{"compound": "amorphous B36N64 at 2.188 g/cm³", "method": "ML-r²SCAN", "remark": "a learned potential made the glass", "static dielectric constant": 5.69}
{"compound": "amorphous Sb32As10Se58", "method": "ML-r²SCAN", "remark": "a learned potential made the glass", "static dielectric constant": 24.2}
{"compound": "amorphous Hf49Si29Al22 oxide", "method": "ML-r²SCAN", "remark": "a learned potential made the glass", "static dielectric constant": 11.2}
{"compound": "amorphous Si47Al36B17 oxide", "method": "ML-r²SCAN", "remark": "a learned potential made the glass", "static dielectric constant": 4.85}